Estimated by a model fitted to DFT

estimated r2SCAN+rVV10 run on orthorhombic HfSi(001) on cubic LiCl(100) (remark: this method failed a lab check: work of separation) finished: ideal work of separation = 0.79 J/m²